Estimates, from a fitted model

# ML-estimated Debye temperature θ_D [kelvin]; ML-estimated formation enthalpy [eV per atom]; ML-estimated mean atomic volume [Å³]
CsFeAs2O7: 342 -1.68 15.39
CaGe2Ir2: 291 -0.67 17.76
Zn0.02Hg0.98S: 146 -0.27 24.2
AuTlBi: 123 -0.03 26.0
Ti0.85W0.15PdSi3: 503 -0.51 14.61
Sr6Mn2Cu3Si6Se23: 223 -1.12 25.4
Ce0.42La0.58: 132 -0.05 36.4
Sc0.03Al0.97F3: 610 -3.96 11.13